| Crystal | Theory | Remark | Φ_m,eff [eV] |
|---|---|---|---|
| BaMg on top of amorphous hafnium oxide | ML-r²SCAN | a learned potential made the glass; this method failed a lab check | 3.22 |
| Al3W on top of amorphous alumina, interfacial oxygen 7 nm⁻² | ML-r²SCAN | a learned potential made the glass; this method failed a lab check | 3.60 |
| Mn3Ca on top of amorphous zirconia | ML-r²SCAN | a learned potential made the glass; this method failed a lab check | 3.52 |
| Lu3Al on top of amorphous alumina, interfacial oxygen 2 nm⁻² | ML-r²SCAN | a learned potential made the glass; this method failed a lab check | 3.38 |
| CoLu on top of amorphous zirconia | ML-r²SCAN | a learned potential made the glass; this method failed a lab check | 3.60 |
| Ti3Nb on top of amorphous zirconia | ML-r²SCAN | a learned potential made the glass; this method failed a lab check | 3.78 |
| Pt3La on top of amorphous silica | ML-r²SCAN | a learned potential made the glass; this method failed a lab check | 3.74 |
| AgSc on top of amorphous hafnium oxide | ML-r²SCAN | a learned potential made the glass; this method failed a lab check | 3.37 |
| Mg3Zr on amorphous SiO2 | ML-r²SCAN | a learned potential made the glass; this method failed a lab check | 3.33 |
| Ir3Pt on top of amorphous alumina | ML-r²SCAN | a learned potential made the glass; this method failed a lab check | 5.16 |
| largely disordered Be3W on amorphous HfO2 with 4.5 O/nm² between them | ML-r²SCAN | a learned potential made the glass; this method failed a lab check | 3.89 |
| Si3Mo on amorphous Al2O3 | ML-r²SCAN | a learned potential made the glass; this method failed a lab check | 4.13 |
| SnCd on top of amorphous silica | ML-r²SCAN | a learned potential made the glass; this method failed a lab check | 4.02 |
| largely disordered CdTa on amorphous HfO2 with 2 O/nm² between them | ML-r²SCAN | a learned potential made the glass; this method failed a lab check | 3.82 |
| crystalline IrW on top of amorphous hafnium silicate, interfacial oxygen 4.5 nm⁻² | ML-r²SCAN | a learned potential made the glass; this method failed a lab check | 5.22 |
| largely disordered NiPb on top of amorphous hafnium oxide, interfacial oxygen 2 nm⁻² | ML-r²SCAN | a learned potential made the glass; this method failed a lab check | 4.54 |
| W3Mn on top of amorphous silica | ML-r²SCAN | a learned potential made the glass; this method failed a lab check | 4.20 |
| crystalline Nb3HfC4 on top of amorphous zirconia | ML-r²SCAN | a learned potential made the glass; this method failed a lab check | 4.00 |
| largely disordered PbTi on top of amorphous hafnium oxide | ML-r²SCAN | a learned potential made the glass; this method failed a lab check | 3.69 |
| Re3Ti on top of amorphous alumina, interfacial oxygen 2 nm⁻² | ML-r²SCAN | a learned potential made the glass; this method failed a lab check | 4.21 |
| largely disordered thallium on top of amorphous hafnium oxide | ML-r²SCAN | a learned potential made the glass; this method failed a lab check | 3.89 |
| WPt on top of amorphous hafnium oxide | ML-r²SCAN | a learned potential made the glass; this method failed a lab check | 4.40 |
| crystalline Ir3Ni on top of amorphous zirconia | ML-r²SCAN | a learned potential made the glass; this method failed a lab check | 4.89 |
| crystalline PtRe on top of amorphous alumina | ML-r²SCAN | a learned potential made the glass; this method failed a lab check | 5.13 |